Surrogate-model predictions

Crystal, Theory, Remark, Work of separation [J/m²]
R3̄m Ti₈C₅ (011̄5) covered by Imm2 Cu₂GeTe₃ (010), surrogate r²SCAN+rVV10, -, 2.07
R3̄c RhF₃ (011̄2) covered by P6₃mc ZnO (101̄0), surrogate r²SCAN+rVV10, -, 1.41
Pm3̄m Sc₃InN (111) covered by P6₃/mmc Ru (0001), surrogate r²SCAN+rVV10, -, 4.37
Pm3̄m Ti₃InN (111) covered by Pm3̄m Ti₃AlC (100), surrogate r²SCAN+rVV10, -, 3.55
P6₃/mmc Co (0001) covered by Imm2 Cu₂GeTe₃ (121), surrogate r²SCAN+rVV10, -, 1.97
Pnma Sr₂Sn (001) covered by I4/mmm TiAl₃ (001), surrogate r²SCAN+rVV10, this method failed a lab check: work of separation, 1.49
Pmmn CuTe (001) covered by I4/mmm TiGa₃ (001), surrogate r²SCAN+rVV10, -, 1.06
Cmcm SrSn (111) covered by Fm3̄m Ir (100), surrogate r²SCAN+rVV10, -, 3.44